Machine-learning estimates, not calculations

{"compound": "Si3N4", "system": "Br interstitial, q = +3, β-phase", "method": "ML-predicted r2SCAN", "migration barrier [eV]": 0.54}
{"compound": "SiC", "system": "Si-site N with an adjacent Si vacancy carrying total charge 0, 3C", "method": "surrogate r2SCAN", "migration barrier [eV]": 6.35}
{"compound": "TiN", "space_group": "Fm-3m", "system": "vacancy-assisted Cu on N sites (with V_N), rock-salt", "method": "surrogate r2SCAN", "activation energy for migration [eV]": 3.47}
{"compound": "zircon (ZrSiO4)", "system": "Sn replacing a Si atom paired with substitutional Zn on the Si sublattice", "method": "surrogate HSE06", "remark": "shallow levels aren't counted", "transition level above valence band (+1/0) [eV]": 0.49}
{"compound": "diamond cubic Si", "system": "Mn_i-Ni_i pair", "method": "ML-estimated HSE06", "remark": "shallow levels aren't counted", "thermodynamic +2/+1 level above the valence band [eV]": 0.3}
{"compound": "o-HfO2", "space_group": "Pca21", "system": "In occupying one Hf site immediately neighbouring one Co atom in an interstitial position", "method": "ML-predicted HSE06", "binding energy (attraction positive) for In_Hf(-1) + Co_i(+2) → In_Hf–Co_i(+1) [eV]": 0.63}
{"compound": "HfZrO4", "space_group": "Pc", "system": "K on Zr's site next to a vacancy of O, an ordered alloy", "method": "ML-HSE06", "remark": "shallow levels aren't counted", "ε(-1/-2) referenced to the valence band edge [eV]": 4.54}
{"compound": "monoclinic ZrO2", "system": "Ag_Zr-Cl_O complex", "method": "surrogate HSE06", "remark": "shallow levels aren't counted", "location of ε(+1/0) above the valence band edge [eV]": 0.76}
{"compound": "β-Ga2O3", "system": "Cl_i-Ni_i pair", "method": "estimated HSE06", "remark": "shallow levels aren't counted", "+3/+2 thermodynamic level (from VBM) [eV]": 1.99}
{"compound": "rhombohedral LaAlO3", "system": "+5 state of interstitial Ta", "method": "ML-estimated r2SCAN", "migration barrier [eV]": 3.46}
{"compound": "GaN", "space_group": "P63mc", "system": "interstitial Pd atom [+1], wurtzite", "method": "ML-estimated HSE06", "energy barrier for diffusion (excluding formation) [eV]": 0.66}
{"compound": "bixbyite In2O3", "system": "nearest-neighbor pair of a missing O atom and substitutional Cu on the In sublattice", "method": "ML-predicted HSE06", "charge-conserving binding energy for Cu_In(-2) + v_O(+2) → Cu_In–v_O(0) [eV]": 2.43}
{"compound": "rutile SnO2", "system": "nearest-neighbour configuration of substitutional W on the Sn site and Sr occupying one Sn site", "method": "surrogate HSE06", "binding energy of the +1 complex [eV]": 1.54}
{"compound": "zircon-type HfSiO4", "system": "Nb on Hf's site next to a vacancy of Si", "method": "ML-estimated HSE06", "binding energy, neutral complex from neutral partners [eV]": 2.67}
{"compound": "zinc-blende SiGe", "system": "nearest-neighbor pair of an extra, interstitial C atom and Be on the Si site, an ordered alloy", "method": "ML-predicted HSE06", "pair binding energy for a Fermi level at the valence band's top [eV]": 1.63}
{"compound": "Ge", "space_group": "Fd-3m", "system": "Co interstitial in charge state +3, diamond-cubic", "method": "ML-predicted r2SCAN", "migration energy [eV]": 0.72}
{"compound": "fluorite CaF2", "system": "Hf interstitial in the +4 charge state", "method": "surrogate r2SCAN", "diffusion barrier [eV]": 2.89}
{"compound": "zinc-blende GaP", "system": "first-neighbour pair formed by the V_Ga defect and interstitial F", "method": "ML-HSE06", "fixed-charge binding energy (q = -1) [eV]": 1.58}
{"compound": "wurtzite AlN", "space_group": "P63mc", "system": "one Mn atom in an interstitial position as a nearest neighbour of Ti substituting for Al", "method": "ML-HSE06", "binding energy (positive if they attract) (Ti_Al(+1) + Mn_i(+2) → Ti_Al–Mn_i(+3)) [eV]": -0.94}
{"compound": "LiTaO3", "space_group": "R3c", "system": "mobile interstitial Co, q = 0, rhombohedral", "method": "surrogate HSE06", "hopping barrier for long-range diffusion [eV]": 0.71}
{"compound": "argutite (GeO2)", "system": "Mo on Ge's site next to interstitial Cu", "method": "ML-HSE06", "remark": "shallow levels aren't counted", "transition level for +4/+3 relative to the VBM [eV]": 0.91}
{"compound": "2H-WSe2", "system": "interstitial Mn atom and Cr at an interstitial site side by side", "method": "ML-predicted HSE06", "reaction energy gain for Cr_i(-1) + Mn_i(0) → Cr_i–Mn_i(-1) [eV]": 0.97}
{"compound": "C", "space_group": "Fd-3m", "system": "S replacing a C atom paired with a Co atom at an interstitial site", "method": "surrogate HSE06", "remark": "shallow levels aren't counted", "E(0/-1) − E_VBM [eV]": 4.39}
{"compound": "zinc-blende GaAs", "space_group": "F-43m", "system": "complex of a C atom occupying a Ga site and Nb at a Ga site", "method": "surrogate HSE06", "binding energy (positive if they attract) (Fermi level at mid-gap) [eV]": 0.22}
{"compound": "rock-salt MgO", "system": "-1 state of Fe substituting Mg and migrating via a Mg vacancy", "method": "ML-estimated HSE06", "migration enthalpy [eV]": 2.17}
{"compound": "ZnSe", "space_group": "F-43m", "system": "Si substituting Zn and migrating via a Zn vacancy, q = 0, zinc-blende", "method": "surrogate r2SCAN", "diffusion barrier [eV]": 1.9}
{"compound": "2H-MoS2", "space_group": "P63/mmc", "system": "nearest-neighbour configuration of Mg substituting for Mo and substitutional Nb on the Mo site", "method": "ML-predicted HSE06", "remark": "shallow levels aren't counted", "position of the -1/-2 level above the VBM [eV]": 0.75}
{"compound": "bulk hexagonal BN", "system": "Al_B-Y_B complex", "method": "ML-HSE06", "stabilization energy of the pair in Al_B(-2) + Y_B(0) → Al_B–Y_B(-2) [eV]": 1.01}
{"compound": "Sc2O3", "system": "N interstitial with charge -1, bixbyite", "method": "surrogate r2SCAN", "diffusion barrier [eV]": 1.44}
{"compound": "hexagonal La2O3", "system": "Re_La substitutional defect adjacent to Mg substituting for La", "method": "ML-estimated HSE06", "binding energy associated with Mg_La(-1) + Re_La(+3) → Mg_La–Re_La(+2) [eV]": 0.71}
{"compound": "anatase (TiO2)", "system": "Mn_i-Na_i complex", "method": "ML-estimated HSE06", "remark": "shallow levels aren't counted", "+4/+3 thermodynamic level (from VBM) [eV]": 1.89}
{"compound": "Al2O3", "system": "interstitial Cd in the +2 charge state, corundum", "method": "ML-predicted HSE06", "migration barrier [eV]": 2.1}